formula & space group & method & remark & result \\
\hline
C9H15NO & P21 & ML-PBEsol+U & without LO-TO splitting & highest zone-center phonon frequency 3113 cm⁻¹ \\
I4/mmm Ba4Sb2O (001)/Amm2 BaTiO3 (010) junction & - & ML-r²SCAN+rVV10 with HSE06 band edges & - & valence offset (film less substrate) 3.4 eV \\